Surrogate-model predictions

formula & space group & case & method & remark & result \\
\hline
HfSiO4 & I41/amd & N migration by the interstitial mechanism, zircon-type, charge -1 & ML-hybrid DFT (HSE06) & - & migration barrier 1.37 eV \\
hexagonal La₂O₃ & P-3m1 & F-for-O substitution next to a Zr-for-La substitution (F_O–Zr_La) & ML-estimated hybrid DFT (HSE06) & - & binding energy (positive if they attract) (Fermi level at mid-gap) 0.17 eV \\
α-Al₂O₃ & - & C-for-O substitution next to a Cr interstitial (C_O–Crᵢ) & estimated hybrid DFT (HSE06) & shallow levels aren't counted & transition level above valence band (+6/+5) 0.79 eV \\
rutile (TiO₂) & - & B-for-Ti substitution next to a Nb-for-Ti substitution (B_Ti–Nb_Ti) & ML-estimated hybrid DFT (HSE06) & - & binding energy (positive if they attract) (B_Ti(-1) + Nb_Ti(+1) → B_Ti–Nb_Ti(0)) 0.15 eV \\
zinc-blende CdTe & F-43m & Mo on Cd's site next to a vacancy of Te & ML-predicted hybrid DFT (HSE06) & - & binding energy (positive if they attract) (Fermi level at the conduction band's bottom) 0.47 eV \\
alpha-SnO & - & Re at the Sn position paired with Zn at the Sn position & surrogate hybrid DFT (HSE06) & - & binding energy (positive if they attract) (Re_Sn(+2) + Zn_Sn(-1) → Re_Sn–Zn_Sn(+1)) 1.34 eV \\
diamond (C) & - & Re substitutional next to a Cl interstitial (Re_C–Clᵢ) & ML-predicted hybrid DFT (HSE06) & - & binding energy (positive if they attract) (Re_C(+1) + Cl_i(+1) → Re_C–Cl_i(+2)) 1.33 eV \\
GaAs & - & Mg-for-Ga substitution next to a Mo-for-Ga substitution (Mg_Ga–Mo_Ga) & ML-hybrid DFT (HSE06) & shallow levels aren't counted & transition level above valence band (+1/0) 0.47 eV \\
monoclinic Ga₂O₃ & - & Hf-for-Ga substitution next to a Na interstitial (Hf_Ga–Naᵢ) & surrogate hybrid DFT (HSE06) & - & binding energy (positive if they attract) (between neutral defects) -0.34 eV \\
BAs & F-43m & diffusion of B-site Ba via B vacancies, zinc-blende, q = -2 & estimated DFT (r2SCAN) & - & migration barrier 3.67 eV \\
cubic Y2O3 & Ia-3 & Zr on Y's site next to interstitial vanadium (V, which isn't a vacancy) & ML-hybrid DFT (HSE06) & shallow levels aren't counted & transition level above valence band (+3/+2) 3.03 eV \\
BN & F-43m & Se-for-N substitution next to a Cu interstitial (Se_N–Cuᵢ) & ML-estimated hybrid DFT (HSE06) & - & binding energy (positive if they attract) (between neutral defects) 2.61 eV \\
monoclinic HfO₂ & P2₁/c & B-for-Hf substitution next to a Hf vacancy (B_Hf–V_Hf) & ML-predicted hybrid DFT (HSE06) & - & binding energy (positive if they attract) (B_Hf(0) + v_Hf(0) → B_Hf–v_Hf(0)) 1.34 eV \\
4H-SiC & - & Zn-for-C substitution next to a Zn-for-C substitution (Zn_C–Zn_C) & estimated hybrid DFT (HSE06) & shallow levels aren't counted & transition level above valence band (+1/0) 0.63 eV \\
ZnO & P63mc & N migration by the interstitial mechanism, wurtzite, charge 0 & surrogate DFT (r2SCAN) & - & migration barrier 1.7 eV \\
InP & - & Sc-for-In substitution next to a Si-for-In substitution (Sc_In–Si_In) & surrogate hybrid DFT (HSE06) & - & binding energy (positive if they attract) (between neutral defects) -0.01 eV \\
GaN & - & Ca-for-Ga substitution next to a Ge-for-Ga substitution (Ca_Ga–Ge_Ga) & estimated hybrid DFT (HSE06) & - & binding energy (positive if they attract) (Ca_Ga(-1) + Ge_Ga(+1) → Ca_Ga–Ge_Ga(0)) 0.56 eV \\
cubic Sc2O3 & Ia-3 & Mg on Sc's site next to interstitial Ni & estimated hybrid DFT (HSE06) & shallow levels aren't counted & transition level above valence band (+2/+1) 1.18 eV \\
InGaZnO4 & P2/m & Cd on In's site next to Hf on Ga's site, an ordered alloy & ML-estimated hybrid DFT (HSE06) & shallow levels aren't counted & transition level above valence band (+1/0) 0.3 eV \\
monoclinic ZrO2 & P21/c & Cl on O's site next to interstitial Co & ML-estimated hybrid DFT (HSE06) & shallow levels aren't counted & transition level below conduction band (+4/+3) 4.12 eV \\
AlN & - & H interstitial next to the N self-interstitial (Hᵢ–Nᵢ) & ML-predicted hybrid DFT (HSE06) & shallow levels aren't counted & transition level above valence band (0/-2) 4.27 eV \\
2H-MoS₂ & P6₃/mmc & Cu interstitial next to a F interstitial (Cuᵢ–Fᵢ) & ML-predicted hybrid DFT (HSE06) & - & binding energy (positive if they attract) (between neutral defects) 1.79 eV \\
zinc-blende ZnSe & F-43m & Ga on Zn's site next to a vacancy of Se & ML-predicted hybrid DFT (HSE06) & - & binding energy (positive if they attract) (Ga_Zn(+1) + v_Se(+2) → Ga_Zn–v_Se(+3)) -0.76 eV \\
β-Si₃N₄ & - & P-for-Si substitution next to a Te-for-N substitution (P_Si–Te_N) & ML-hybrid DFT (HSE06) & shallow levels aren't counted & transition level above valence band (+2/0) 2.64 eV \\
α-quartz GeO2 & P3121 & N on O's site next to interstitial Ni & estimated hybrid DFT (HSE06) & - & binding energy (positive if they attract) (between neutral defects) 1 eV \\
Ge & - & Au substitutional next to a S substitutional (Au_Ge–S_Ge) & ML-hybrid DFT (HSE06) & - & binding energy (positive if they attract) (Au_Ge(-1) + S_Ge(+1) → Au_Ge–S_Ge(0)) 1.59 eV \\
AlAs & - & Ca hopping between interstitial positions, q = +2 & surrogate hybrid DFT (HSE06) & - & migration barrier 1.55 eV \\
bixbyite In₂O₃ & Ia-3 & Si-for-O substitution next to a Ti-for-In substitution (Si_O–Ti_In) & estimated hybrid DFT (HSE06) & shallow levels aren't counted & transition level below conduction band (+3/+1) 0.71 eV \\
alpha-quartz SiO2 & P3221 & Al on Si's site next to interstitial C & surrogate hybrid DFT (HSE06) & shallow levels aren't counted & transition level above valence band (0/-1) 4.7 eV \\
fluorite CaF₂ & - & Na-for-Ca substitution next to a Cu interstitial (Na_Ca–Cuᵢ) & surrogate hybrid DFT (HSE06) & shallow levels aren't counted & transition level above valence band (0/-2) 8.37 eV \\
zinc-blende SiGe & F-43m & Al on Ge's site next to interstitial H, an ordered alloy & estimated hybrid DFT (HSE06) & - & binding energy (positive if they attract) (between neutral defects) 1.59 eV \\
ordered Hf₀.₅Zr₀.₅O₂ & Pc & Te-for-O substitution next to a Cr interstitial (Te_O–Crᵢ), an ordered alloy & estimated hybrid DFT (HSE06) & shallow levels aren't counted & transition level above valence band (-2/-4) 5.48 eV \\